# Values estimated by a neural network for known or invented materials (not first-principles results)

We ran ML-r²SCAN on Ba2Cu3Sc [Fmmm] and found that its ε_2 at 1.5 eV excluding the intraband (Drude) term is 19.1.